These calculated values have been blurred a little, so none is exact

formula, symmetry, case, theory, remark, result
polar orthorhombic HfO2, -, interstitial H atom immediately neighbouring a single Al atom replacing Hf, approximate HSE06, -, thermodynamic +1/0 level above the valence band 0.39 eV
BN, F-43m, "F_int carrying total charge +1, zinc-blende", approximate r2SCAN, "r2SCAN's barrier changed by +0.38 eV from the smaller supercell to the larger, so it may not be converged in the cell's size", rate-limiting migration barrier (in all three dimensions) 1.49 eV
4H-carborundum, -, F interstitial neighboring a vanadium dopant on a Si site, approximate HSE06, -, ε(1-/0) − Ev 0.81 eV
alpha-Al2O3, R-3c, C_Al-Ge_Al pair, approximate HSE06, C_Al–Ge_Al(-3) has rearranged away from the named sites; the host may rearrange around C_Al–Ge_Al(-3); the host may rearrange around C_Al(-2), pair binding energy at total charge -3 1.39 eV